Estimated by a model fitted to DFT

monoclinic hafnium oxide in P2_1/c, No. 14, complex of substitutional beryllium on the hafnium site and substitutional scandium on the hafnium site | ML-estimated HSE (remark: shallow levels aren't counted) | E(3-/-) - E_VBM: 1.81 eV
IGZO in P2/m, No. 10, complex of substitutional tantalum on the zinc site and interstitial manganese, ordered alloy | estimated HSE (remark: shallow levels aren't counted) | E(4+/5+) - E_VBM: 1.45 eV
corundum (alumina), complex of substitutional chlorine on the oxygen site and substitutional iron on the aluminum site | ML-estimated HSE (remark: shallow levels aren't counted) | E(3-/2-) - E_VBM: 8.09 eV
ordered Hf0.5Zr0.5O2 in Pc, No. 7, complex of substitutional germanium on the zirconium site and substitutional titanium on the zirconium site, ordered alloy | surrogate HSE (remark: shallow levels aren't counted) | E(+/2+) - E_VBM: 0.41 eV
wurtzite aluminum nitride in P6_3mc, No. 186, complex of substitutional silicon on the aluminum site and interstitial chromium | ML-predicted HSE (remark: shallow levels aren't counted) | E(2+/3+) - E_VBM: 1.22 eV